Surrogate-model predictions

Formula  Theory  Remark  Work of separation W_sep [J/m²]
I4/mmm Ca4Bi2O(001) on Pca21 ZrO2(100)  surrogate r²SCAN+rVV10  -  0.85
tetragonal SnO(001) with a cubic K₂O(111) overlayer  surrogate r²SCAN+rVV10  -  0.23
Fm-3m Al(111) on Im-3m W(110)  surrogate r²SCAN+rVV10  -  4.18
Al-terminated Ta₂AlC(0001) with a Ca(111) overlayer  surrogate r²SCAN+rVV10  this method has passed no lab check, and failed one on pairs that react  1.89
rhombohedral RbDyS₂(0001) with a cubic V₃Sb(111) overlayer  surrogate r²SCAN+rVV10  this method failed a lab check: work of separation  0.37
tetragonal Cu₂CdGeTe₄(103) with a tetragonal Y₂BiO₂(001) overlayer  surrogate r²SCAN+rVV10  this method failed a lab check: work of separation  2.39
orthorhombic Sb₂Se₃(100) with a cubic Co(100) overlayer  surrogate r²SCAN+rVV10  this method failed a lab check: work of separation  2.44
hexagonal Ru(101̄1) with a TaN(112̄0) (P6̄2m) overlayer  surrogate r²SCAN+rVV10  -  3.46
hexagonal Tm(101̄1) with a hexagonal Ho(101̄0) overlayer  surrogate r²SCAN+rVV10  -  2.31
Pnma ScAlO3(100) on R-3m BaGeF6(01-12)  surrogate r²SCAN+rVV10  -  1.36
rhombohedral B₁₃C₂(0001) with a cubic Th(111) overlayer  surrogate r²SCAN+rVV10  -  4.04
monoclinic Ni₅Ge₃(100) with a hexagonal NiAs(101̄1) overlayer  surrogate r²SCAN+rVV10  -  2.83